Predictions of a model fitted to DFT for materials that may not exist (not calculations):

Formula & Space group & Theory & Result \\
\hline
Sr$_2$ZnSi$_3$NiGe$_3$ & Amm2 & ML-r2SCAN & plasma frequency 4.48 eV \\
ThTcI & R-3m & ML-r2SCAN+rVV10 & estimated band gap 0.00 eV \\